Estimated by a model fitted to DFT

ML-r2SCAN+rVV10 run on R3m KNO3(11-20) on I4/mmm Th2N2Te(103) finished: work of separation = 0.76 J/m2
ML-r2SCAN+rVV10 run on P4/nmm ZrSiSe(001) on P63/mmc C(0001) finished: work of separation = 0.34 J/m2
ML-r2SCAN+rVV10 run on cubic ErMg (100)/cubic Ni3Si (100) stack finished: work of separation = 3.88 J/m2
ML-r2SCAN+rVV10 run on orthorhombic RuAs2 (010)/hexagonal K3Sb (10-10) stack finished: work of separation = 0.66 J/m2
ML-r2SCAN+rVV10 run on cubic Ir (111)/hexagonal Pm (0001) stack finished: work of separation = 4.42 J/m2
ML-r2SCAN+rVV10 run on tetragonal V3B2 (201)/monoclinic As2S3 (010) stack (remark: this method failed a lab check: work of separation) finished: work of separation = 2.6 J/m2
ML-r2SCAN+rVV10 run on cubic ScSe (100)/cubic YNi2 (100) stack finished: work of separation = 1.88 J/m2
ML-r2SCAN+rVV10 run on cubic ScPdSb (100)/cubic CsBr (100) stack finished: work of separation = 0.68 J/m2
ML-r2SCAN+rVV10 run on monoclinic GdTaO4 (001)/tetragonal HfO2 (100) stack finished: work of separation = 1.79 J/m2
ML-r2SCAN+rVV10 run on orthorhombic SrNbO3 (100)/hexagonal Ti2AlC (0001) stack finished: work of separation = 2.88 J/m2
ML-r2SCAN+rVV10 run on Pm-3m Cu3Au(110) on Im-3m Na(110) finished: work of separation = 1.62 J/m2
ML-r2SCAN+rVV10 run on cubic Fe (110)/tetragonal YSi2 (103) stack finished: work of separation = 3.35 J/m2
ML-r2SCAN+rVV10 run on Im-3m Nb(100) on I4/mmm Bi2O2Se(112) (remark: this method failed a lab check: work of separation) finished: work of separation = 3.33 J/m2
ML-r2SCAN+rVV10 run on rhombohedral SbI3 (0001)/tetragonal Sr3Ti2O7 (001) stack finished: work of separation = 0.35 J/m2
ML-r2SCAN+rVV10 run on cubic NdCd (110)/hexagonal AuSn (0001) stack finished: work of separation = 2.47 J/m2
ML-r2SCAN+rVV10 run on hexagonal CuS (0001)/cubic KBr (100) stack (remark: this method failed a lab check: work of separation) finished: work of separation = 0.37 J/m2
ML-r2SCAN+rVV10 run on tetragonal ZnF2 (100)/cubic KMgF3 (110) stack finished: work of separation = 1.22 J/m2
ML-r2SCAN+rVV10 run on P-421m BaS3(101) on I4/mmm Bi2O2Te(101) finished: work of separation = 0.51 J/m2
ML-r2SCAN+rVV10 run on P63/mmc Tc(10-11) on Cmcm VB(111) finished: work of separation = 5.65 J/m2
ML-r2SCAN+rVV10 run on Fm-3m RbF(100) on Fm-3m K2Se(111) finished: work of separation = 0.22 J/m2
ML-r2SCAN+rVV10 run on hexagonal TaB2 (0001)/cubic K3OI (100) stack (remark: this method failed a lab check: work of separation) finished: work of separation = 1.58 J/m2
ML-r2SCAN+rVV10 run on P-31m Ta2N(0001) on Pm-3m HoHg(110) finished: work of separation = 3.39 J/m2
ML-r2SCAN+rVV10 run on tetragonal SnO2 (100)/tetragonal PtS (101) stack finished: work of separation = 0.71 J/m2
ML-r2SCAN+rVV10 run on Hf (0001) deposited on PdSi (111) (MnP structure) (remark: this method has passed no lab check, and failed one on pairs that react) finished: work of separation = 3.98 J/m2
ML-r2SCAN+rVV10 run on tetragonal Mo2B (001)/rhombohedral NaTmS2 (10-14) stack (remark: this method failed a lab check: work of separation) finished: work of separation = 1.95 J/m2
ML-r2SCAN+rVV10 run on Al (111) deposited on SiO2 (100) (rutile structure) (remark: this method failed a lab check: a work of adhesion's change between two substrates) finished: work of separation = 0.33 J/m2
ML-r2SCAN+rVV10 run on P4/mbm Mo3B2(100) on P4/mbm V3B2(110) finished: work of separation = 5.57 J/m2
ML-r2SCAN+rVV10 run on Pm-3m ScPd3(100) on P-3m1 Ni2In3(10-10) finished: work of separation = 2.79 J/m2
ML-r2SCAN+rVV10 run on Ir (111) deposited on Si-terminated W5Si3 (110) (W5Si3 structure) (remark: this method has passed no lab check, and failed one on pairs that react) finished: work of separation = 4.28 J/m2
ML-r2SCAN+rVV10 run on cubic NbN (100)/tetragonal Na2HgO2 (110) stack (remark: this method failed a lab check: work of separation) finished: work of separation = 2.04 J/m2
ML-r2SCAN+rVV10 run on tetragonal Ni3P (110)/tetragonal CrO2 (110) stack finished: work of separation = 1.62 J/m2
ML-r2SCAN+rVV10 run on tetragonal Pd4Se (100)/tetragonal Y2BiO2 (001) stack finished: work of separation = 3.43 J/m2